Surrogate-model predictions

cubic NiAl(110)/hexagonal WN(10-10) interface | ML-estimated r2SCAN+rVV10 | work of interfacial separation: 1.81 J/m2
trigonal ZrTe<sub>2</sub>(0001)/orthorhombic Mo<sub>2</sub>C(101) interface | ML-estimated r2SCAN+rVV10 | work of interfacial separation: 1.73 J/m2
AlB2-type YbSi<sub>2</sub>(11-20)/NaCl-type KI(100) interface | ML-estimated r2SCAN+rVV10 (remark: this method failed a lab check: work of separation) | work of interfacial separation: 0.36 J/m2
monoclinic Y<sub>2</sub>Si<sub>2</sub>O<sub>7</sub>(110)/rhombohedral RbTmS<sub>2</sub>(0001) interface | ML-estimated r2SCAN+rVV10 | work of interfacial separation: 0.23 J/m2